Estimated by a model fitted to DFT

Crystal & Theory & Remark & Work of separation [J m-2] \\
\hline
P6/mmm ScB2(11-20) on I-42d CuGaSe2(103) & ML-predicted r2SCAN+rVV10 & this method failed a lab check: work of separation & 1.94 \\
Fm-3m Al(111) on Fm-3m ZrC(100) & ML-predicted r2SCAN+rVV10 & - & 2.2 \\
R-3m Ti8C5(0001) on P63/mmc Nb4AlC3(0001) & ML-predicted r2SCAN+rVV10 & - & 5.52 \\
CaH2 (001) on a trigonal La2O3 (01-11) substrate & ML-predicted r2SCAN+rVV10 & - & 0.89 \\
LaPt2 (110) on a FePt (101) substrate & ML-predicted r2SCAN+rVV10 & - & 2.93 \\
Al (111) on a LaSeF (10-10) substrate & ML-predicted r2SCAN+rVV10 & this method failed a lab check: work of separation & 0.45 \\
NbGe2 (10-10) on a TbAs (100) substrate & ML-predicted r2SCAN+rVV10 & - & 1.64 \\
V (100) on a TaIr3 (100) substrate & ML-predicted r2SCAN+rVV10 & - & 6.02 \\